ML-HSE06 gives a (010)-oriented surface of V2GaO4 [Pnma] (from the bulk band edges) an ionization energy of 4.91 eV. ML-r2SCAN gives a dilute In impurity in Zn [Fm-3m] a heat of solution from its element of 0.52 eV. ML-r2SCAN+D3 predicts that amorphous Ge34Ga11Se42Te13 (remark: a learned potential made the glass) has an estimated gap without tail states of 1.44 eV. ML-r2SCAN predicts that MgInAlO4 [P2/m] has a mean lattice thermal conductivity with one isotope of each element at 300 K by the Boltzmann equation in r2SCAN of 15.7 W/(m K). ML-r2SCAN predicts that Pt and Zn on each other's sites in BaPtZnSn2 [P4/nmm] (charge: 0) has an energy to exchange two nearby atoms of 0.55 eV. ML-HSE06+D3 gives Y4C2TeS [P-6m2] an estimated band gap of 0.00 eV. ML-PBEsol gives Hf6Zn2Sn3Ir [I4/mmm] an estimated band gap of 0.00 eV. ML-r2SCAN+rVV10 with HSE06 band edges predicts that the rock-salt thulium nitride (100)/trigonal magnesium iodide (01-11) heterojunction (remark: 4f levels left out) has a valence offset (film less substrate) of 2.22 eV. ML-r2SCAN+U predicts that LuCsO3 [Pnma] (remark: without LO-TO splitting) has a top optical phonon of 883 cm-1. ML-r2SCAN on a learned potential's paths predicts that W vacancy (V_W) diffusion in W5Ge3 [I4/mcm] (path: the easiest) has a migration barrier of 2.36 eV. ML-r2SCAN gives BaP2PbO2 [C2] a hole mass of 0.76 m_e. ML-r2SCAN+rVV10 predicts that the CuZn (110)/single-layer platinum ditelluride junction has a unrelaxed work of separation of 0.96 J/m². ML-r2SCAN gives BaAl4Se7 [Pmn21] a shear modulus of 16.4 GPa. ML-r2SCAN+U, with HSE06's ε∞ predicts that pekovite (SrSi2B2O8) has a static permittivity of 6.8. ML-r2SCAN+rVV10 with HSE06 band edges gives N substituting for Te in Mg3HgTe4 [P-43m] (remark: further charges may be stable) a transition level above valence band (0/-1) of 0.29 eV. ML-r2SCAN+rVV10 gives Al3Sc(111) on HfO2(101) (tetragonal zirconia structure) (remark: this method failed a lab check) a work of separation of 1.17 J/m².